All values below are estimates from a machine-learned model of what the named method would give, not calculations or measurements. Some random noise has been added.

The ML-DFT-HSE06 prediction for the capture energy (drop in energy on adding one neutral interstitial to the neutral cluster) of germanium containing silver at an interstitial site attached to the C3V complex is about 4.0 eV.
This section concerns an interface between Na (bcc) and Si(001) containing silver at an interstitial site (remark: an idealized interface), whose dopant segregation energy in ML-DFT-r2SCAN is about -2.3 eV.
For the (Au_i–S_i) defect complex in cubic BAs, we find the ML-DFT-HSE06 E_bind for neutral defects (> 0 is attractive) to be 1.7 eV.
As for a monovacancy with two Al and one Mg substituted in its first shell in germanium (remark: all defects neutral), the total cluster binding energy with ML-DFT-HSE06 comes out at 2.0 eV.
Going by ML-r2SCAN+rVV10, the work of separation after relaxation for Cu(111) on La2SiO5(100) with an amount of carbon equivalent to 0.44 ML trapped beneath the film (remark: this method failed a lab check: a work of adhesion's change between two substrates) should be 0.42 J m-2.
For reference, the ML-r2SCAN+rVV10 relaxed separation work for the Bi(0001)/VC(001) boundary decorated with carbon at a coverage of 0.67 ML (remark: this method has passed no lab check, and failed one on pairs that react) is about 0.67 J m-2.
System: substitutional nitrogen on the Si site at the interface between WN (WC type) and Si(110) (remark: an idealized interface); functional: ML-DFT-r2SCAN; segregation energy: -2.95 eV.
For the P-Hf pair (P_{Ti}–Hf_{i}) in tetragonal strontium titanium trioxide (I4/mcm), the complex binding energy (energy released on pairing) for neutral defects at the ML-DFT-HSE06 level of theory is about 2.1 eV.
